Surrogate-model predictions for possibly hypothetical materials (not simulated directly)

Calculations on RbCOF3 [P21/c] with ML-DFT (r2SCAN) yield an optical dielectric constant of 1.95.
With ML-DFT (r2SCAN), we obtain for cubic Ag2MgGeSe4 [P-43m, #215] an electronic part of the relative permittivity at the r²SCAN level of 7.38.
With ML-DFT (r2SCAN), we obtain for SrLa2Si2O8 [R-3m] an optical dielectric constant of 3.69.
Calculations on orthorhombic CaMg3B2H14 [Imm2, #44] with ML-DFT (r2SCAN) yield an electronic part of the relative permittivity at the r²SCAN level of 3.20.
With ML-r2SCAN and PBEsol+U, we obtain for orthorhombic Ca6Au(CN2)2N3 [P2_12_12, #18] an optical dielectric constant of 5.37.
Calculations on monoclinic GeWF6 [C2/m, #12] with ML-hybrid DFT (HSE06) yield an optical dielectric constant of 2.67.
Calculations on monoclinic ZnC5AsO3NH6Cl2 [P2_1/c, #14] with ML-DFT (r2SCAN) yield an electronic part of the relative permittivity at the r²SCAN level of 2.81.
Calculations on triclinic Mo2Te2O7P2 [P-1, #2] with ML-r2SCAN+U+rVV10 and HSE06 yield an optical dielectric constant of 4.71.
With ML-hybrid DFT (HSE06), we obtain for triclinic yttrium magnesium vanadium oxide (Y4MgV3O12) [P-1, #2] an optical dielectric constant of 4.67.
Calculations on monoclinic scandium gallium oxide (ScGaO3) [C2/m, #12] with ML-HSE06, on the structure from r2SCAN yield a high-frequency dielectric constant (HSE06) of 3.63.
With ML-hybrid DFT (HSE06), we obtain for triclinic Sr4Si2Te5Se3 [P1, #1] an optical dielectric constant of 6.02.
Calculations on SrLi4YSbSe3 [P-1] with ML-r2SCANh yield an optical dielectric constant of 6.09.
Calculations on tetragonal Mo3HSF23 [P4_2mc, #105] with ML-DFT (r2SCAN) yield an optical dielectric constant of 2.12.
With ML-r2SCAN+U and HSE06, we obtain for triclinic ZnCr(CO3)2 [P-1, #2] an optical dielectric constant of 3.15.
With ML-DFT (r2SCAN), we obtain for tetragonal RaMnCu2Se2F2 [P4mm, #99] an optical dielectric constant of 5.93.
With ML-DFT (r2SCAN), we obtain for monoclinic lanthanum bismuth oxide (LaBi15O24) [Pm, #6] an electronic part of the relative permittivity at the r²SCAN level of 5.75.
Calculations on rhombohedral iron fluoride (FeF3) [R-3, #148] with ML-hybrid DFT (HSE06) yield an optical dielectric constant of 2.54.
Calculations on monoclinic SrB6O10 [P2_1/c, #14] with ML-DFT (r2SCAN) yield an optical dielectric constant of 2.56.
Calculations on monoclinic magnesium indium tungsten fluoride (Mg8In7WF40) [C2, #5] with ML-r2SCAN and HSE06 yield an optical dielectric constant of 2.24.
With ML-hybrid DFT (HSE06), we obtain for tetragonal CsLuSi4Te10 [I-4, #82] an optical dielectric constant of 5.62.
Calculations on trigonal scandium aluminum selenide (ScAl3Se6) [P-31c, #163] with ML-DFT (r2SCAN) yield an optical dielectric constant of 5.33.
Calculations on tetragonal MgHg2Te2Se [P4_1, #76] with ML-DFT (r2SCAN) yield an optical dielectric constant of 9.1.
With ML-DFT (r2SCAN), we obtain for Mg2VN3 [Cc] an electronic part of the relative permittivity at the r²SCAN level of 6.23.
Calculations on monoclinic Rb2KAsF6 [Cm, #8] with ML-DFT (r2SCAN) yield an electronic part of the relative permittivity at the r²SCAN level of 2.15.